a film of GaTa on a-HfSiO₄ was studied in ML-r²SCAN (remark: a learned potential made the glass; this method failed a lab check), where its effective work function equals 4.36 eV.
a film of Tc₃Ni on a-Al₂O₃, with 7 O/nm² at the interface was studied in ML-r²SCAN (remark: a learned potential made the glass; this method failed a lab check), where its effective work function equals 5.53 eV.
a film of largely disordered SrTi on a-Al₂O₃ was studied in ML-r²SCAN (remark: a learned potential made the glass; this method failed a lab check), where its effective work function equals 3.16 eV.
Within ML-r²SCAN, Co3Nb on amorphous HfSiO4 (remark: a learned potential made the glass; this method failed a lab check) is found to have an effective work function of 4.30 eV.
Within ML-r²SCAN, a film of TaMn on a-SiO₂ (remark: a learned potential made the glass; this method failed a lab check) is found to have an effective work function of 4.08 eV.
Within ML-r²SCAN, BiSi3 on amorphous ZrO2 (remark: a learned potential made the glass; this method failed a lab check) is found to have an effective work function of 4.02 eV.
Cr3Si on amorphous Al2O3 was studied in ML-r²SCAN (remark: a learned potential made the glass; this method failed a lab check), where its effective work function equals 4.14 eV.
a film of crystalline Zr₃PtN₄ on a-ZrO₂ was studied in ML-r²SCAN (remark: a learned potential made the glass; this method failed a lab check), where its effective work function equals 3.78 eV.
Within ML-r²SCAN, a film of crystalline NbZr on a-Al₂O₃ (remark: a learned potential made the glass; this method failed a lab check) is found to have an effective work function of 3.70 eV.
Within ML-r²SCAN, AuTi on amorphous Al2O3 (remark: a learned potential made the glass; this method failed a lab check) is found to have an effective work function of 4.03 eV.
Within ML-r²SCAN, a film of Bi₃Tc on a-HfO₂ (remark: a learned potential made the glass; this method failed a lab check) is found to have an effective work function of 4.33 eV.
a film of Al₃Be on a-ZrO₂, with 7 O/nm² at the interface was studied in ML-r²SCAN (remark: a learned potential made the glass; this method failed a lab check), where its effective work function equals 3.57 eV.
a film of Tc₃Si on a-Al₂O₃ was studied in ML-r²SCAN (remark: a learned potential made the glass; this method failed a lab check), where its effective work function equals 4.24 eV.
Within ML-r²SCAN, a film of Sb₃Hf on a-Al₂O₃, with 2 O/nm² at the interface (remark: a learned potential made the glass; this method failed a lab check) is found to have an effective work function of 4.46 eV.
a film of PdV on a-HfO₂ was studied in ML-r²SCAN (remark: a learned potential made the glass; this method failed a lab check), where its effective work function equals 4.13 eV.
a film of W₃Ru on a-SiO₂ was studied in ML-r²SCAN (remark: a learned potential made the glass; this method failed a lab check), where its effective work function equals 4.24 eV.